Values estimated by a neural network for possibly hypothetical materials

With ML-r2SCAN+rVV10 with HSE06 band edges, we obtain for the Sb (01-12)/monolayer ZrSe3 contact (remark: this method failed a lab check) an electron barrier of 0.42 eV.

With ML-r2SCAN+rVV10 with HSE06 band edges, we obtain for monolayer α-In2Se3 (tetrahedral In down) on Mg(0001) (remark: this method failed a lab check) an electron barrier of 0.07 eV.

Calculations on the RuO2 (110)/monolayer MoSe2 contact with ML-r2SCAN+rVV10 with HSE06 band edges (remark: this method failed a lab check) yield an electron barrier of 1.40 eV.

Calculations on the ZrTe2/monolayer ZrSe2 contact with ML-r2SCAN+rVV10 with HSE06 band edges (remark: this method failed a lab check) yield an electron barrier of 0.26 eV.